According to ML-r2SCAN meta-GGA, SrYCuSe2S in Pc has a hole mass of 1.09 m_e. At the ML-r2SCAN meta-GGA level, Al5As2PTe3 in Pmm2 (remark: without LO-TO splitting) shows a top optical phonon of 430 cm-1. According to ML-r²SCAN+rVV10, a (0001)-oriented surface of aluminum arsenite in R-3 has an ionization energy of 6.10 eV. At the ML-r2SCAN meta-GGA level, a-SiO2/BO_x/a-HfO2 (10.9×10¹⁴ B atoms/cm² in the interlayer) (remark: a learned potential made the glass; this method failed a lab check; the HfO2 is largely crystalline) shows a threshold shift of -0.140 V.